Wherever a method is named below, the value is a machine-learned estimate of what it would give, not a calculation or measurement. Some random noise has been added.

Entry for the Pt interstitial trapped by the vacancy-dopant cluster BiV in Si (Fd-3m): ML-HSE06 incremental binding energy (separate cluster and interstitial minus the combined complex, all neutral) = 4.1 eV.
Modelling an overlayer of In(101) on V-ended aluminium diboride-type VB2(0001) with 5.8e14 atoms/cm² of H at the buried interface (remark: not checked against measurements) with ML-r2SCAN, one finds that the relaxed interfacial work of separation is 2.1 J/m2.
In ML-HSE06, the binding energy associated with the nearest-neighbour configuration of C at an interstitial site and one Mg atom in place of a host La atom in La2O3 (P-3m1) (remark: all defects neutral) is 2.5 eV.
Within the ML-HSE06 approximation, the defect-pair binding energy (all species neutral, positive for attraction) for Sc2O3 (Ia-3) containing an extra Nb atom between lattice sites and Si at a site normally held by O as nearest neighbours takes the value 3.9 eV.
Checked the ML-HSE06 neutral-pair binding energy (positive when the pair is more stable than its separate neutral parts) for the first-neighbour pair formed by an extra Al atom between lattice sites and Li on the Ga sublattice in GaSb (F-43m) and got 1.92 eV.
With exchange and correlation described by ML-r2SCAN+rVV10, the work of separation (relaxed separated slabs minus the joined interface, per unit area, with the impurity on its preferred side) for the Cr(110)/N-ended Ti3AlN(001) (antiperovskite structure) stack with 11.9 atoms of Cl per square nanometre between the layers (remark: this method has passed no lab check, and failed one on pairs that react) is 1.5 J/m2.
Evaluating the neutral complex binding energy for a complex of C at an interstitial site and the C interstitial at nearest-neighbour separation in Ge (Fd-3m) with ML-HSE06 gives about 3.0 eV.
The ML-r2SCAN+rVV10 number for the relaxed work of separation (cost per unit area of detaching the film, with the impurity on the more favourable face) of In(101) on wurtzite-type ZnO(11-20) with C at 7.8 atoms per nm² where the two meet (remark: this method failed a lab check: a work of adhesion's change between two substrates) is 0.53 J/m2.
System: Ni(111) on tetragonal zirconia-type ZrO2(001) with 7.7 Cl atoms per square nanometre trapped beneath the film (remark: this method failed a lab check: a work of adhesion's change between two substrates); functional: ML-r2SCAN+rVV10; interfacial work of separation: 0.4 J/m2.
In ML-r2SCAN+rVV10, the relaxed work of separation (impurity left on the energetically preferred surface) associated with an interface holding a sheet density of 1.1e15 C atoms per cm² between Cr(110) and rock salt-type VC(110) (remark: this method has passed no lab check, and failed one on pairs that react) is 3.4 J/m2.
For the Cl_i defect taken up by the Al monovacancy in LaAlO3, the binding energy (neutral pair relative to its separate neutral parts, positive if bound) expected from ML-HSE06 is about 4.2 eV.
Entry for one Si atom in place of a host O atom directly beside P at a site normally held by O in GeO2 (P3121): ML-HSE06 defect binding energy (pair and separate parts all uncharged, positive means bound) = about 1.6 eV.
According to ML-r2SCAN, the segregation energy (final minus initial energy as the dopant leaves the semiconductor interior for the best interface site) for the Fe interstitial at the boundary between Si(001) and a film of amorphous Al2Hf2O7 (remark: an idealized interface; a learned potential made the glass) equals -0.5 eV.
The table lists the ML-r2SCAN dopant segregation energy (best interface site relative to the semiconductor interior, negative if the interface is preferred) for interstitial Ni located at the Si(001)/amorphous ErLaO3 boundary (remark: an idealized interface; a learned potential made the glass) as about -0.8 eV.
At the ML-HSE06 level, the binding energy (cost of moving the two defects far apart, all species neutral) for F substituting for Ge immediately neighbouring substitutional Be in germanium is 1.37 eV.
Property: neutral complex binding energy; system: the 1NN complex of substitutional Mn on the Si site with interstitial Sc in SiGe, ordered as zinc blende (the real alloy is random); ML-HSE06 value: 2.35 eV.
